Machine-learning estimates, not calculations

cubic Na(100)/cubic K₂Te(111)
functional: surrogate r2SCAN+rVV10
remark: this method failed a lab check: work of separation
work of separation: 0.23 J/m²

tetragonal RuO₂(110)/cubic Xe(111)
functional: surrogate r2SCAN+rVV10
remark: this method failed a lab check: work of separation
work of separation: 0.29 J/m²

orthorhombic ZrPtGe(100)/cubic Ir(100)
functional: surrogate r2SCAN+rVV10
work of separation: 5.56 J/m²

monoclinic MoTe₂(001)/cubic Nb₃Pt(111)
functional: surrogate r2SCAN+rVV10
work of separation: 2.43 J/m²

cubic ZrO₂(111)/rhombohedral GeSb₂Te₄(0001)
functional: surrogate r2SCAN+rVV10
work of separation: 0.33 J/m²

orthorhombic LaYO₃(001)/tetragonal CuInSe₂(110)
functional: surrogate r2SCAN+rVV10
work of separation: 0.91 J/m²

tetragonal NbGa₃(001)/trigonal Ta₂C(0001)
functional: surrogate r2SCAN+rVV10
work of separation: 4.77 J/m²

Cu(001)–B-terminated ReB₂(0001) (rhenium diboride structure) interface
functional: surrogate r2SCAN+rVV10
remark: this method has passed no lab check, and failed one on pairs that react
work of separation: 2.94 J/m²

Ca(111)–SrF₂(110) (fluorite structure) interface
functional: surrogate r2SCAN+rVV10
remark: this method failed a lab check: a work of adhesion's change between two substrates
work of separation: 0.57 J/m²

cubic NdZn(110)/cubic Pd(111)
functional: surrogate r2SCAN+rVV10
work of separation: 3.81 J/m²

Zr(0001)–SrHfO₃(001) (orthorhombic perovskite structure) interface
functional: surrogate r2SCAN+rVV10
remark: this method failed a lab check: a work of adhesion's change between two substrates
work of separation: 2.15 J/m²

orthorhombic CaCl₂(010)/cubic CdSe(110)
functional: surrogate r2SCAN+rVV10
work of separation: 0.76 J/m²

tetragonal GeO₂(110)/tetragonal CdSnP₂(100)
functional: surrogate r2SCAN+rVV10
work of separation: 0.87 J/m²

tetragonal Co₂B(110)/hexagonal Lu(0001)
functional: surrogate r2SCAN+rVV10
work of separation: 4.55 J/m²

Re(0001)–TaC(110) (rock salt structure) interface
functional: surrogate r2SCAN+rVV10
remark: this method has passed no lab check, and failed one on pairs that react
work of separation: 5.58 J/m²

P-3m1 La2O3(0001) on I-42d AgAlSe2(101)
functional: surrogate r2SCAN+rVV10
work of separation: 1.15 J/m²